# Estimates from a network trained on simulations for known or invented materials

a-Al0.7Si0.19Hf0.11O0.66N0.66 by ML-r²SCAN (remark: a learned potential made the glass) → static dielectric constant ε_0 10.7
a-(In2O3)0.307(SnO2)0.54(Al2O3)0.153 by ML-r²SCAN (remark: a learned potential made the glass) → static dielectric constant ε_0 14.2
amorphous Al54H40N6 at 1.900 g/cm³ by ML-r²SCAN (remark: a learned potential made the glass) → static dielectric constant ε_0 10.6
amorphous B60Nb26Ti14 oxide by ML-r²SCAN (remark: a learned potential made the glass) → static dielectric constant ε_0 9.9
a-Ge14Si6Te60Se20 (at.%) by ML-r²SCAN (remark: a learned potential made the glass) → static dielectric constant ε_0 19.5
amorphous Si55Ge33B12 oxide by ML-r²SCAN (remark: a learned potential made the glass) → static dielectric constant ε_0 4.29
amorphous Si77Al23 oxynitride with 49% N by ML-r²SCAN (remark: a learned potential made the glass) → static dielectric constant ε_0 7.11
a-Al61N20O12H7 (at.%, mass density 2.172 g cm⁻³) by ML-r²SCAN (remark: a learned potential made the glass) → static dielectric constant ε_0 10.0
a-(Na2O)0.484(SiO2)0.29(B2O3)0.129(HfO2)0.097 by ML-r²SCAN (remark: a learned potential made the glass) → static dielectric constant ε_0 7.13
a-Mg53.3O33.6N13.1 by ML-r²SCAN (remark: a learned potential made the glass) → static dielectric constant ε_0 11.0
a-(Bi2O3)0.325(ZrO2)0.411(TiO2)0.265 by ML-r²SCAN (remark: a learned potential made the glass) → static dielectric constant ε_0 26.3
a-Ge50Te26Se24 (at.%) by ML-r²SCAN (remark: a learned potential made the glass) → static dielectric constant ε_0 26.7
a-(La2O3)0.282(GeO2)0.359(ZrO2)0.359 by ML-r²SCAN (remark: a learned potential made the glass) → static dielectric constant ε_0 19.2
a-Ge22Si33Te45 (at.%) by ML-r²SCAN (remark: a learned potential made the glass) → static dielectric constant ε_0 16.4
a-Zr26Ga15Ge13S46 (at.%) by ML-r²SCAN (remark: a learned potential made the glass) → static dielectric constant ε_0 20.5
amorphous Mo64Hf36 oxide by ML-r²SCAN (remark: a learned potential made the glass) → static dielectric constant ε_0 13.1
a-In2O3–ZnO–Ga2O3 (32.6 mol% In2O3, 48.5 mol% ZnO, 18.9 mol% Ga2O3) by ML-r²SCAN (remark: a learned potential made the glass) → static dielectric constant ε_0 14.2
a-Si0.51Al0.31Zr0.18O0.85N0.67 by ML-r²SCAN (remark: a learned potential made the glass) → static dielectric constant ε_0 10.4
a-Al2O3–BaO (85.2 mol% Al2O3, 14.8 mol% BaO) by ML-r²SCAN (remark: a learned potential made the glass) → static dielectric constant ε_0 8.9
a-Ge53Te22S25 (at.%) by ML-r²SCAN (remark: a learned potential made the glass) → static dielectric constant ε_0 25.0
amorphous As22Ge23S37Se18 by ML-r²SCAN (remark: a learned potential made the glass) → static dielectric constant ε_0 8.9
a-(ZnO)0.746(WO3)0.173(In2O3)0.081 by ML-r²SCAN (remark: a learned potential made the glass) → static dielectric constant ε_0 15.0
a-Ta2O5–Nb2O5 (57 mol% Ta2O5, 43 mol% Nb2O5) by ML-r²SCAN (remark: a learned potential made the glass) → static dielectric constant ε_0 21.0
a-Si0.49Ba0.37Zr0.14O0.53N0.73 by ML-r²SCAN (remark: a learned potential made the glass) → static dielectric constant ε_0 13.9